# Approximate values from a learned model for known or invented materials (not first-principles results)

ML-r²SCAN+rVV10 with HSE06 band edges run on Os(0001) in contact with LiTaO₃(10−10) (lithium niobate type) finished: electron barrier = 1.72 eV
ML-r²SCAN+rVV10 with HSE06 band edges run on Ag(111) in contact with Sc₂O₃(110) (bixbyite type) finished: electron barrier = 2.60 eV
ML-r²SCAN+rVV10 with HSE06 band edges run on Ca(111) in contact with LiYF₄(112) (scheelite type) finished: electron barrier = 2.26 eV
ML-r²SCAN+rVV10 with HSE06 band edges run on Sc(0001) in contact with Ta₂O₅(111) (B-type pentoxide type) finished: electron barrier = 0.52 eV
ML-r²SCAN+rVV10 with HSE06 band edges run on Ag(001) in contact with YF₃(111) (β-YF3 type) finished: electron barrier = 4.05 eV
ML-r²SCAN+rVV10 with HSE06 band edges run on Ni(111) in contact with BaF₂(110) (fluorite type) finished: electron barrier = 3.72 eV
ML-r²SCAN+rVV10 with HSE06 band edges run on Au(001) in contact with LaInO₃(010) (orthorhombic perovskite type) finished: electron barrier = 2.59 eV
ML-r²SCAN+rVV10 with HSE06 band edges run on Ni(111) in contact with NaF(110) (rock salt type) finished: electron barrier = 3.43 eV
ML-r²SCAN+rVV10 with HSE06 band edges run on Co(0001) in contact with GaPO₄(01−12) (berlinite type) finished: electron barrier = 2.60 eV
ML-r²SCAN+rVV10 with HSE06 band edges run on Cu₃Au(111) in contact with AlN(10−10) (wurtzite type) finished: electron barrier = 3.20 eV
ML-r²SCAN+rVV10 with HSE06 band edges run on Ba(110) on CaTiO3(100) (orthorhombic perovskite structure) finished: electron barrier = -0.03 eV
ML-r²SCAN+rVV10 with HSE06 band edges run on Au(001) in contact with Na₂O(111) (antifluorite type) finished: electron barrier = 2.60 eV